Rough figures, taken from calculations and perturbed at random

approximate HSE06 run on β-Ga2O3, Fe on Ga's site next to Ge on Ga's site finished: binding energy for Fe_Ga(0) + Ge_Ga(+1) → Fe_Ga–Ge_Ga(+1) = 0.34 eV
approximate HSE06 run on α-Al2O3, Zn_Al substitution beside Ge replacing an Al atom finished: transition level for +1/0 relative to the VBM = -0.01 eV
approximate HSE06 run on 4H-SiC, complex of B substituting for C and a P atom occupying a C site finished: binding energy associated with B_C(0) + P_C(+1) → B_C–P_C(+1) = 0.45 eV
approximate HSE06 run on Si2N2O (space group Cmc21), boron replacing a silicon atom paired with nitrogen on the oxygen site finished: binding energy (positive if they attract) (between neutral defects) = 1.38 eV
approximate HSE06 run on ZrSiO4 (space group I41/amd), nearest-neighbor pair of the O vacancy and P at a Si site finished: pair binding energy for a Fermi level at the valence band's top = -0.77 eV
approximate HSE06 run on rhombohedral LaAlO3, Ca occupying one La site with Ca substituting for La as its nearest neighbour finished: -1/-2 charge-state transition energy above the VBM = 0.27 eV
approximate HSE06 run on monoclinic HfO2, complex of La in place of one Hf atom and S replacing an O atom (remark: the host may rearrange around La_Hf–S_O(+7); La_Hf–S_O(+7) may not be converged; La_Hf–S_O(+5) may not be converged; the host may rearrange around La_Hf–S_O(+5); a level of La_Hf–S_O may be missing) finished: location of ε(+7/+5) above the valence band edge = 0.01 eV
approximate HSE06 run on rutile GeO2, Si-on-Ge substitution as a nearest neighbour of one Sb atom in place of a host Ge atom finished: complex binding energy for total charge +1 = 0.46 eV
approximate HSE06 run on wurtzite AlN, substitutional Be on the Al sublattice next to a Hf atom occupying an Al site finished: complex binding energy, Be_Al(-1) + Hf_Al(+1) → Be_Al–Hf_Al(0) = 0.8 eV
approximate HSE06 run on hexagonal La2O3 (space group P-3m1), Hf on La's site next to Si on La's site (remark: the host may rearrange around Hf_La–Si_La(+4)) finished: transition level for +4/+2 relative to the VBM = 0.54 eV
approximate r2SCAN run on cubic BN, Ar_i in the 0 charge state finished: hopping barrier for long-range diffusion (in all three dimensions) = 1.58 eV
approximate r2SCAN run on YF3 (space group Pnma), He on interstitial sites with charge 0, orthorhombic finished: migration energy (along [0 1 0]) = 0.43 eV
approximate r2SCAN run on Si (space group Fd-3m), Se migration by the vacancy mechanism, diamond-cubic, on Si's site, paired with a vacancy of Si, charge 0, unpaired electrons: 2 (remark: If the spin changes on the way, to 0 unpaired electrons, the barrier in r2SCAN could be as low as 2.00 eV; If the spin changes on the way, to 0 unpaired electrons, the barrier in HSE06 could be as low as 2.01 eV) finished: migration barrier (in all three dimensions) = 2.25 eV
approximate HSE06 run on wurtzite GaN, vacancy of Ga next to interstitial F (remark: v_Ga–F_i(-4) may not be converged; v_Ga–F_i can rearrange into a lower defect; F_i can rearrange into a lower defect) finished: binding energy (positive if they attract) (v_Ga(-3) + F_i(-1) → v_Ga–F_i(-4)) = -0.09 eV
approximate HSE06 run on cubic diamond (C), S occupying one C site next to the S-on-C substitution (remark: S_C–S_C(+3) may not be converged) finished: transition level above valence band (+3/+2) = 0.44 eV
approximate r2SCAN run on SiGe (space group F-43m), interstitial C atom, q = 0, ordered zinc-blende finished: rate-limiting migration barrier (in all three dimensions) = 0.7 eV